Surrogate-model predictions

Fd-3m Ge(111) on R-3m RbLuSe2(0001) by estimated r2SCAN+rVV10 -> work of interfacial separation 0.38 J m⁻²
Pm-3m BaSnO3(100) on Pna21 BiInO3(110) by estimated r2SCAN+rVV10 -> work of interfacial separation 1.44 J m⁻²
Ga (010) bonded to Al-terminated AlB2 (0001) by estimated r2SCAN+rVV10 (remark: this method has passed no lab check, and failed one on pairs that react) -> work of separation (WoS) 1.75 J m⁻²
Pmmn CuTe(001) on Pnma YAlO3(100) by estimated r2SCAN+rVV10 (remark: this method failed a lab check: work of separation) -> work of interfacial separation 0.37 J m⁻²
P-31m Ta2N(10-10) on Pnma Sr2Sn(100) by estimated r2SCAN+rVV10 (remark: this method failed a lab check: work of separation) -> work of interfacial separation 1.9 J m⁻²
NiB (110) on top of CuBr (110) by estimated r2SCAN+rVV10 (remark: this method failed a lab check: work of separation) -> work of interfacial separation 1.47 J m⁻²
FeNi (101) on top of rhombohedral Al2O3 (0001) by estimated r2SCAN+rVV10 (remark: this method failed a lab check: work of separation) -> work of interfacial separation 2.11 J m⁻²
Fm-3m TaN(100) on I-4 Ni3P(110) by estimated r2SCAN+rVV10 -> work of interfacial separation 2.65 J m⁻²
P4/mmm K2PdCl4(001) on Fm-3m LiF(100) by estimated r2SCAN+rVV10 -> work of interfacial separation 0.18 J m⁻²
R-3m Bi(0001) on Pm-3m HoHg(111) by estimated r2SCAN+rVV10 -> work of interfacial separation 1.8 J m⁻²
β-W (100) on top of Ag2BaSnSe4 (001) by estimated r2SCAN+rVV10 (remark: this method failed a lab check: work of separation) -> work of interfacial separation 2.53 J m⁻²
Cu6Sn5 (100) on top of Sr4P2O (001) by estimated r2SCAN+rVV10 (remark: this method failed a lab check: work of separation) -> work of interfacial separation 1.21 J m⁻²
Ti2O3 (01-12) on top of K3AuO (100) by estimated r2SCAN+rVV10 (remark: this method failed a lab check: work of separation) -> work of interfacial separation 0.69 J m⁻²
C2/m TaSb2(20-1) on Fm-3m MgO(100) by estimated r2SCAN+rVV10 (remark: this method failed a lab check: work of separation) -> work of interfacial separation 0.49 J m⁻²
CdTe (110) on top of Ba2ZnAs2 (010) by estimated r2SCAN+rVV10 -> work of interfacial separation 0.49 J m⁻²
Au (001) bonded to WSi2 (110) by estimated r2SCAN+rVV10 (remark: this method has passed no lab check, and failed one on pairs that react) -> work of separation (WoS) 2.68 J m⁻²